Rough figures, taken from calculations and perturbed at random

compound  system  method  result
rock-salt MgO  O monovacancy and Ga on the Mg sublattice side by side  approximate HSE06  thermodynamic +3/+2 level above the valence band 1.79 eV
GaP  0 state of interstitial He atoms, zinc-blende  approximate r2SCAN  long-range migration barrier (in all three dimensions) 0.83 eV